# Surrogate-model predictions

LiTe2O5 (P4/n); ML-r2SCAN+U and HSE06; total (electronic + ionic) dielectric constant 16
AcCsO$_2$ (No. 230); ML-DFT-r2SCAN; total (electronic + ionic) dielectric constant 22
GaZn$_3$O$_3$N (No. 156); ML-DFT-r2SCAN; total (electronic + ionic) dielectric constant 9
CaSiO$_3$ (No. 6); ML-DFT-r2SCAN; total (electronic + ionic) dielectric constant 8
Pa$_3$AgO$_8$ (No. 221); ML-DFT-HSE06; total (electronic + ionic) dielectric constant 33
Cd2N3I (C2/c); ML-DFT-r2SCAN; total (electronic + ionic) dielectric constant 12
LaHfO4 (Cmcm); ML-r2SCAN+U and HSE06; total (electronic + ionic) dielectric constant 20
ScAg3Se3 (R-3); ML-DFT-r2SCAN; total (electronic + ionic) dielectric constant 23
BiTaLi$_9$N$_6$O$_2$ (No. 2); ML-r2SCAN and HSE06; total (electronic + ionic) dielectric constant 12
PuScSrO$_6$ (No. 216); ML-r2SCAN+U and HSE06; total (electronic + ionic) dielectric constant 21
Sc2Tc2O7 (Fd-3m); ML-r2SCAN and HSE06; total (electronic + ionic) dielectric constant 28
ScKCs$_2$As$_2$ (No. 2); ML-r2SCAN and r2SCAN+rVV10; total (electronic + ionic) dielectric constant 11
LaCaH$_5$ (No. 109); ML-DFT-r2SCAN; total (electronic + ionic) dielectric constant 15
In$_3$AsS$_3$ (No. 8); ML-r2SCAN and r2SCAN+rVV10; total (electronic + ionic) dielectric constant 12
CuLi$_2$As (No. 63); ML-HSEsol; total (electronic + ionic) dielectric constant 17
AgMgP$_2$O$_8$ (No. 107); ML-r2SCAN+U and HSE06; total (electronic + ionic) dielectric constant 9
VO$_5$As (No. 9); ML-DFT-r2SCAN; total (electronic + ionic) dielectric constant 12
β-V$_6$Fe$_4$Cu$_3$O$_{24}$; ML-PBEsol+U; total (electronic + ionic) dielectric constant 15
Ag$_6$Ga$_2$BaTe$_7$ (No. 21); ML-r2SCAN and r2SCAN+rVV10; total (electronic + ionic) dielectric constant 16
RbOs(BO3)2 (R-3); ML-DFT-r2SCAN; total (electronic + ionic) dielectric constant 9
triclinic BaSnF6 (P-1); ML-r2SCAN+U and HSE06; total (electronic + ionic) dielectric constant 8
RbCuBiF6 (C2/c); ML-r2SCAN+U and HSE06; total (electronic + ionic) dielectric constant 9
Ba3In2As4 (Pnnm); ML-r2SCAN and r2SCAN+rVV10; total (electronic + ionic) dielectric constant 19
LiNi3AlO5 (C2/m); ML-r2SCAN and HSE06; total (electronic + ionic) dielectric constant 13
MoInRaKO$_6$ (No. 216); ML-DFT-r2SCAN; total (electronic + ionic) dielectric constant 28
Ga$_2$MgSiO$_6$ (No. 5); ML-DFT-r2SCAN; total (electronic + ionic) dielectric constant 9
Pb$_4$Nb$_9$ScBaO$_{29}$ (No. 148); ML-r2SCANh; total (electronic + ionic) dielectric constant 60
TlRbCl$_4$ (No. 88); ML-r2SCAN and r2SCAN+rVV10; total (electronic + ionic) dielectric constant 7
AsPO$_5$ (No. 1); ML-r2SCAN+U; total (electronic + ionic) dielectric constant 8
HfSc$_2$MgO$_6$ (No. 146); ML-r2SCAN and HSE06; total (electronic + ionic) dielectric constant 16
Hg$_2$LuHoRbCsTe$_6$ (No. 63); ML-r2SCAN and r2SCAN+rVV10; total (electronic + ionic) dielectric constant 14
Ca$_3$SbTe (No. 174); ML-DFT-r2SCAN; total (electronic + ionic) dielectric constant 18